Estimates, from a fitted model

Each compound, then its ML-estimated Debye temperature [K]
SrCrCuSe3 (Cmcm), 235
As₂Mg₂MnO₂Sr₂, 299
Yb-Mn-Au compound YbMn₆Au₆, 236
AlO₆ (aluminum oxide), 383
AsBaFSr, 243
Mg₃Sb₁.₉₈Te₀.₀₂, 227
Cu₁.₉₇Cd₀.₀₂₉₄Zn₀.₉₅₀₆Ge₀.₀₉Sn₀.₉₃Se₄, 248
Ir0.6825C0.2275Se2, 236
Ta-V-Rh compound TaVRh, 320
Mn7Lu3, 296
Ba₇Cu₄₄As₂₃ (barium copper arsenide), 249
TaPtAs (tantalum platinum arsenide), 258
Nb-Ni compound Nb₅Ni₃, 375
Sc₂N (scandium nitride) (P4/nmm), 567
Tm-Dy-Al compound Tm₀.₈₂Dy₀.₁₈Al₂, 385
Mg-Re-Ru compound MgReRu, 325